Predictions of a model fitted to DFT for real and hypothetical materials

Within ML-DFT (r2SCAN), the barium strontium fluoride BaSrF₅ [No. 68] is found to have a me* of 12.8 mₑ. TlAl₃B₄O₁₂ [No. 155] was studied in ML-r2SCAN+rVV10, where its me* equals 0.68 mₑ. Within ML-r2SCAN+U, MnAlZrO5 [P-1] is found to have a me* of 3.3 mₑ. the magnesium beryllium mercury sulfide MgBe₂HgS₄ [No. 166] was studied in ML-DFT (r2SCAN), where its me* equals 0.39 mₑ.